Within ML-r2SCAN, KLa4In12AgAu2 (space group Im-3m, cubic) is found to have a visible light transmittance of a 10 nm film of 20.8 %.
Ni3Cu2Ir2 (space group C2/m, monoclinic) was studied in ML-r2SCAN, where its visible light transmittance of a 10 nm film equals 15.3 %.
Ba2CaPt9 (space group Imm2, orthorhombic) was studied in ML-r2SCAN, where its visible light transmittance of a 10 nm film equals 22.4 %.
Within ML-r2SCAN+rVV10, HfScTe3 (space group C2/m, monoclinic) is found to have a visible light transmittance of a 10 nm film of 38.6 %.
NbWMoAl (space group F-43m) was studied in ML-r2SCAN, where its visible light transmittance of a 10 nm film equals 16.4 %.
Within ML-r2SCAN, Ti2BTe (space group R-3m, rhombohedral) is found to have a visible light transmittance of a 10 nm film of 29.3 %.
Within ML-r2SCAN, La6AlZn10Cu2Ni3 (space group P-4m2, tetragonal) is found to have a visible light transmittance of a 10 nm film of 23.6 %.
Ba3Sr2AlGa3Cu3 (space group R-3m, rhombohedral) was studied in ML-r2SCAN, where its visible light transmittance of a 10 nm film equals 41.2 %.
Within ML-r2SCAN, FeRuIrPd (space group F-43m, cubic) is found to have a visible light transmittance of a 10 nm film of 10.1 %.
Within ML-r2SCAN, Mg5InGa4 (space group P4/mmm) is found to have a visible light transmittance of a 10 nm film of 25.7 %.
Within ML-r2SCAN, Ta2InSi (space group Amm2, orthorhombic) is found to have a visible light transmittance of a 10 nm film of 22.3 %.
Within ML-r2SCAN, Zr3RhN (space group Cmcm, orthorhombic) is found to have a visible light transmittance of a 10 nm film of 27.1 %.
Within ML-r2SCAN, MgCuSi2 (space group Fmmm, orthorhombic) is found to have a visible light transmittance of a 10 nm film of 21.3 %.
Within ML-r2SCAN, La2MgPt3Si4 (space group P-4m2, tetragonal) is found to have a visible light transmittance of a 10 nm film of 32.9 %.
V2MoW (space group Cmcm) was studied in ML-r2SCAN, where its visible light transmittance of a 10 nm film equals 16.1 %.
Ta2Ni4GaSn3 (space group P-4m2, tetragonal) was studied in ML-r2SCAN, where its visible light transmittance of a 10 nm film equals 22.4 %.
Within ML-r2SCAN, Ca4NiZn3 (space group Pmm2, orthorhombic) is found to have a visible light transmittance of a 10 nm film of 41.7 %.
Sc3Ge2Mo9P2Ru3 (space group P1) was studied in ML-r2SCAN, where its visible light transmittance of a 10 nm film equals 13.7 %.
Within ML-r2SCAN, Ti2VMn6 (space group C222) is found to have a visible light transmittance of a 10 nm film of 20.9 %.
Within ML-r2SCAN, Ti2CoTe (space group P21/m) is found to have a visible light transmittance of a 10 nm film of 21.6 %.
PdNbS3 (space group Cmcm, orthorhombic) was studied in ML-r2SCAN, where its visible light transmittance of a 10 nm film equals 33.7 %.
RuAl8 (space group I4/mmm, tetragonal) was studied in ML-r2SCAN, where its visible light transmittance of a 10 nm film equals 12.4 %.
Within ML-r2SCAN, ScAu3InSn (space group C2/c, monoclinic) is found to have a visible light transmittance of a 10 nm film of 20.6 %.
SrIn2Bi2 (space group Cmcm, orthorhombic) was studied in ML-r2SCAN+rVV10, where its visible light transmittance of a 10 nm film equals 18.5 %.